Machine-learning estimates, not calculations

crystal  space group  case  method  remark  result
wurtzite AlN  P63mc  Fe on Al's site next to N on Al's site  estimated HSE06  shallow levels aren't counted  (−4/−3) defect level above the top of the valence band 5.11 eV
3C-SiC  -  Va_C-mediated In_C diffusion, q = +1  ML-estimated r²SCAN  -  migration barrier 5.77 eV
beta-Ga2O3  -  In–Mn complex (In_Ga–Mn_Ga)  ML-HSE06  shallow levels aren't counted  (+1/+2) defect level above the top of the valence band 0.53 eV
diamond-cubic Ge  Fd-3m  N–F complex (N_Ge–F_i)  ML-estimated HSE06  shallow levels aren't counted  (−2/0) defect level above the top of the valence band 0.75 eV
bixbyite In2O3  Ia-3  B–Zr complex (B_In–Zr_In)  ML-estimated HSE06  -  pair binding energy (positive = bound) for n-type limit, EF = Ec 0.19 eV
h-BN  P6_3/mmc  Al–Zr complex (Al_B–Zr_B)  estimated HSE06  shallow levels aren't counted  (−1/0) defect level above the top of the valence band 4.14 eV
diamond-cubic Si  -  interstitial I (I_i) diffusion, q = +1  estimated r²SCAN  -  migration barrier 1.72 eV
α-Al2O3  R-3c  C–Cu complex (C_i–Cu_i)  estimated HSE06  -  pair binding energy (positive = bound) for neutral defects 4.11 eV
zinc blende ZnS  -  interstitial Li (Li_i) diffusion, q = +1  estimated r²SCAN  -  migration barrier 0.59 eV
cubic ZnSe  -  S–Sc complex (S_Se–Sc_Zn)  estimated HSE06  -  pair binding energy (positive = bound) for n-type limit, EF = Ec 0.11 eV
cubic CeO2  -  Ga–Mn complex (Ga_Ce–Mn_i)  ML-predicted HSE06  -  pair binding energy (positive = bound) for EF = Ev + Eg/2 1.84 eV
monoclinic ZrO2  P21/c  Ti on Zr's site next to interstitial Ni  ML-estimated HSE06  shallow levels aren't counted  (−2/−1) defect level above the top of the valence band 4.98 eV
rock salt TiN  -  Va_N-mediated Ni_N diffusion  ML-estimated r²SCAN  -  migration barrier 3.37 eV
Ca1 F2  Fm-3m  Si–W complex (Si_F–W_Ca)  ML-predicted HSE06  -  pair binding energy (positive = bound) for (Si_F–W_Ca)^{0} formed from Si_F^{-1} + W_Ca^{+1} 3.6 eV
α-SnO  -  La–Li complex (La_Sn–Li_i)  surrogate HSE06  -  pair binding energy (positive = bound) for (La_Sn–Li_i)^{0} formed from La_Sn^{-1} + Li_i^{+1} 0.44 eV
diamond (C)  -  vacancy–F complex (Va_C–F_i)  ML-HSE06  -  pair binding energy (positive = bound) for (Va_C–F_i)^{0} formed from Va_C^{+1} + F_i^{-1} 5.01 eV